Surrogate-model predictions

| crystal | space group | case | method | remark | acceptor level (−/0) below Ec [eV] |
|---|---|---|---|---|---|
| monoclinic zirconia | P21/c | complex of a Be-for-Zr substitution and a Ca-for-Zr substitution | ML-hybrid DFT (HSE06) | shallow levels aren't counted | 3.85 |
| diamond cubic silicon | - | complex of a substitutional O dopant and a vanadium interstitial defect | ML-estimated hybrid DFT (HSE06) | shallow levels aren't counted | 0.12 |